Surrogate-model predictions

1. fluorite CaF2, S(i) [-2]: ML-predicted r2SCAN hopping barrier for long-range diffusion 1.1 eV
2. ZnO (P63mc), interstitial Br atom, q = +3, wurtzite: ML-predicted r2SCAN migration barrier 0.9 eV